Estimates for ideal, clean interfaces

Calculations on CuAu(110) [P4/mmm] covered by TaSi₂(0001) [P6₄22] with estimated r2SCAN+rVV10 yield an ideal work of separation (W_sep) of 3.14 J m-2.
With estimated r2SCAN+rVV10, we obtain for ZrS₂(0001) [P-3m1] covered by Cu₂SiS₃(010) [Cc] an ideal work of separation (W_sep) of 0.23 J m-2.
Calculations on Be(0001) on a B-terminated MgB₂(10−14) substrate with estimated r2SCAN+rVV10 (remark: this method has passed no lab check, and failed one on pairs that react) yield a separation work of 2.21 J m-2.
Calculations on Lu(0001) [P6₃/mmc] covered by SrMg(111) [Pm-3m] with estimated r2SCAN+rVV10 yield an ideal work of separation (W_sep) of 1.81 J m-2.
Calculations on MgGeN₂(010) [Pna2₁] covered by YPt₂(110) [Fd-3m] with estimated r2SCAN+rVV10 (remark: this method failed a lab check: work of separation) yield an ideal work of separation (W_sep) of 2.1 J m-2.
Calculations on InGaSb₂(112) [P-4m2] [zincblende (110)] covered by Ni₃P(110) [I-4] with estimated r2SCAN+rVV10 (remark: this method failed a lab check: work of separation) yield an ideal work of separation (W_sep) of 1.43 J m-2.
With estimated r2SCAN+rVV10, we obtain for SrAgP(0001) [P6₃/mmc] covered by VB₂(10-11) [P6/mmm] (remark: this method failed a lab check: work of separation) an ideal work of separation (W_sep) of 1.69 J m-2.
With estimated r2SCAN+rVV10, we obtain for Sb(0001) on MoN-ended MoN(11−20) (δ-MoN structure) (remark: this method has passed no lab check, and failed one on pairs that react) a separation work of 1.31 J m-2.
With estimated r2SCAN+rVV10, we obtain for SiO₂(01-11) [P3₂21] covered by Cr₂AlC(0001) [P6₃/mmc] (remark: this method failed a lab check: work of separation) an ideal work of separation (W_sep) of 2.37 J m-2.
Calculations on GaN(110) [F-43m] covered by TaRuSb(110) [F-43m] with estimated r2SCAN+rVV10 yield an ideal work of separation (W_sep) of 2.56 J m-2.
Calculations on Pm-3m HoMg(100) on Cmcm SrSn(010) with estimated r2SCAN+rVV10 yield an ideal work of separation (W_sep) of 1.12 J m-2.
With estimated r2SCAN+rVV10, we obtain for LuIr₂(111) [Fd-3m] covered by Ni₂In₃(0001) [P-3m1] an ideal work of separation (W_sep) of 2.84 J m-2.